{"compound": "BaSeSiF4", "space_group": "Fdd2", "method": "ML-r²SCAN+U and HSE06", "frequency of the highest polar LO mode [cm⁻¹]": 848}